Task: estimate the ML-HSE06 hybrid DFT result for RbGeUS3 (R-3m).
Answer: predicted energy band gap 1.26 eV

Task: estimate the ML-r2SCAN meta-GGA result for a (110)-oriented surface of CaP4Si2Zn (I-4, No. 82).
Answer: ionization potential (IP) 4.97 eV

Task: estimate the ML-r2SCAN meta-GGA result for C2Hf3S (P63/mmc, No. 194) (remark: without LO-TO splitting).
Answer: ω_max(Γ) 628 cm^-1

Q: What does ML-r2SCAN meta-GGA give for a (112)-oriented surface of intermetallic YZnAg (Pnma, No. 62)?
A: The specific surface energy is 1.17 J m⁻².